Machine-learning estimates, not calculations

At the ML-estimated r2SCAN+rVV10 level, Pt<sub>2</sub>Te<sub>3</sub>(0001) (R-3m) deposited on BeSe(110) (F-43m) (remark: this method failed a lab check: work of separation) shows a work of separation of 0.27 J/m².
At the ML-estimated r2SCAN+rVV10 level, GaSb(111)A (F-43m) deposited on WS<sub>2</sub>(0001) (P6<sub>3</sub>/mmc) shows a work of separation of 0.3 J/m².
At the ML-estimated r2SCAN+rVV10 level, WB<sub>2</sub>(0001) (P6<sub>3</sub>/mmc) deposited on ZnSiO<sub>3</sub>(100) (C2/c) (remark: this method failed a lab check: work of separation) shows a work of separation of 2.5 J/m².
According to ML-estimated r2SCAN+rVV10, SrGa<sub>4</sub>(112) (I4/mmm) deposited on IrO<sub>2</sub>(110) (P4<sub>2</sub>/mnm) has a work of separation of 2.97 J/m².
According to ML-estimated r2SCAN+rVV10, RuB<sub>2</sub>(110) (Pmmn) deposited on BaTiO<sub>3</sub>(110) (P4mm) (remark: this method failed a lab check: work of separation) has a work of separation of 1.98 J/m².
At the ML-estimated r2SCAN+rVV10 level, Ag<sub>3</sub>Sn(021) (Pmmn) deposited on TiTc(110) (Pm-3m) shows a work of separation of 2.95 J/m².
According to ML-estimated r2SCAN+rVV10, Pm-3n Nb3Pt(111) on I4/mcm Ir3Si(001) has a work of separation of 5.34 J/m².
According to ML-estimated r2SCAN+rVV10, P4/mcc NbTe4(100) on P63/mmc MnSb(10-10) has a work of separation of 0.67 J/m².
At the ML-estimated r2SCAN+rVV10 level, CuAl(11-2) (C2/m) deposited on LaMg<sub>2</sub>(110) (Fd-3m) shows a work of separation of 2.61 J/m².
According to ML-estimated r2SCAN+rVV10, Fd-3m LaRu2(111) on I-42m V3S(101) has a work of separation of 3.01 J/m².
At the ML-estimated r2SCAN+rVV10 level, Ti(0001) bonded to NbB(010) (CrB type) (remark: this method has passed no lab check, and failed one on pairs that react) shows a work of separation of 4.64 J/m².
At the ML-estimated r2SCAN+rVV10 level, SrMnO<sub>3</sub>(111) (Pm-3m) deposited on BeO(0001)A (P6<sub>3</sub>mc) shows a work of separation of 2.37 J/m².
According to ML-estimated r2SCAN+rVV10, Ti<sub>9</sub>Se<sub>2</sub>(010) (Pbam) deposited on CuGaO<sub>2</sub>(01-12) (R-3m) (remark: this method failed a lab check: work of separation) has a work of separation of 1.59 J/m².
At the ML-estimated r2SCAN+rVV10 level, SrMnO<sub>3</sub>(100) (Pm-3m) deposited on Sr<sub>2</sub>TiO<sub>4</sub>(001) (I4/mmm) shows a work of separation of 2.99 J/m².
According to ML-estimated r2SCAN+rVV10, YMg(100) (Pm-3m) deposited on Mn<sub>3</sub>Ga(001) (I4/mmm) has a work of separation of 2.74 J/m².
At the ML-estimated r2SCAN+rVV10 level, NaErS<sub>2</sub>(0001) (R-3m) deposited on SrMg<sub>2</sub>As<sub>2</sub>(0001) (P-3m1) shows a work of separation of 0.59 J/m².
At the ML-estimated r2SCAN+rVV10 level, TiN(100) (Fm-3m) deposited on VH<sub>2</sub>(110) (Fm-3m) shows a work of separation of 2.08 J/m².
According to ML-estimated r2SCAN+rVV10, P63/mmc NiSb(10-11) on P63/mmc Ti2GaN(0001) has a work of separation of 3.84 J/m².
According to ML-estimated r2SCAN+rVV10, LiPd(0001) (P-6m2) deposited on Sr(0001) (P6<sub>3</sub>/mmc) has a work of separation of 2.58 J/m².
According to ML-estimated r2SCAN+rVV10, P63/mmc Pt2B(0001) on I4/mmm Ba2ZrS4(001) (remark: this method failed a lab check: work of separation) has a work of separation of 1.4 J/m².
According to ML-estimated r2SCAN+rVV10, RhSi(110) (P2<sub>1</sub>3) deposited on La<sub>2</sub>SiO<sub>5</sub>(010) (P2<sub>1</sub>/c) (remark: this method failed a lab check: work of separation) has a work of separation of 1.01 J/m².
At the ML-estimated r2SCAN+rVV10 level, Sr(001) bonded to CaCO<sub>3</sub>(10−14) (calcite type) (remark: this method failed a lab check: a work of adhesion's change between two substrates) shows a work of separation of 0.54 J/m².
At the ML-estimated r2SCAN+rVV10 level, Fd-3m Bi2Ir2O7(100) on Pca21 HfO2(100) (remark: this method failed a lab check: work of separation) shows a work of separation of 1.43 J/m².
At the ML-estimated r2SCAN+rVV10 level, LaCu<sub>2</sub>(0001) (P6/mmm) deposited on Nb<sub>3</sub>Sn(100) (Pm-3n) shows a work of separation of 3.36 J/m².